Estimates, from a fitted model

# ML-estimated bulk modulus B [GPa]; ML-estimated formation energy [eV/atom]; ML-estimated thermal conductivity λ [W/(m K)]; ML-estimated volume per atom [Å³ per atom]
Co₅Ge₃: 183 -0.20 8 12.10
Sm₂CaBi₂O₇: 84 -2.6 1.1 15.49
RbAuN₄O₁₂: 14.5 -0.43 1.4 14.38
Zr(TeO₄)₂ [P2₁3, #198]: 96 -1.8 4.7 14.69
Mg(OLi)₂: 105 -2.5 15 8.79
GdCuSb: 71 -0.77 3.1 22.3
NaAlGeO4 [Pna21]: 54 -2.6 3.3 13.63
ScAgS2: 69 -1.4 1.4 19.86
ScPtBi: 120 -1.0 4.0 22.0
Ta₀.₉V₀.₁N₀.₉₂₇: 331 -1.2 30 10.79
PrCoO₂ [P4/mmm, #123]: 120 -2.5 3.5 13.33
Be₄Ti₂O₇(OH)₂: 86 -2.8 5.4 9.34
La₂AlPt₂ [P4/mbm, #127]: 88 -1.1 11 23.0
Ca₁.₈Mg₀.₉₈₇Mn₀.₀₀₂Fe₀.₀₁C₁.₂₀₁O₆ [R-3, #148]: 102 -2.7 4.3 11.48
TmVS₄: 58 -1.4 2.2 21.4
ZnNiSi₂O₆: 142 -2.5 4.3 10.18